These calculated values have been blurred a little, so none is exact

compound & space group & system & method & remark & result \\
\hline
wurtzite GaN & - & F at an interstitial site immediately neighbouring a vacant Ga site & approximate HSE06 & v_Ga–F_i(0) can rearrange into a lower defect; v_Ga–F_i can rearrange into a lower defect & 0/-1 level, VBM-referenced 1.23 eV \\
4H-SiC & - & Mg on the Si sublattice in the first coordination shell of P occupying one Si site & approximate HSE06 & - & transition level above valence band (+1/0) 0.49 eV \\
monoclinic ZrO2 & - & nearest-neighbor pair of substitutional Nb on the Zr sublattice and Hf replacing a Zr atom & approximate HSE06 & - & ε(0/-1) − E_V 4.2 eV \\
InGaZnO4 & P2/m & Hf_In-Li_Zn complex, an ordered alloy & approximate HSE06 & - & +2/+1 level relative to the VBM -0.17 eV \\
monoclinic HfO2 & P21/c & H at an interstitial site with an extra F atom between lattice sites as its nearest neighbour & approximate HSE06 & F_i–H_i can rearrange into a lower defect & +1/0 charge-state transition energy above the VBM 1.31 eV \\
β-Ga2O3 & - & nearest-neighbour configuration of C on the O sublattice and In substituting for Ga & approximate HSE06 & the host may rearrange around C_O–In_Ga(+2) & ε(+2/0) − E_V 2.08 eV \\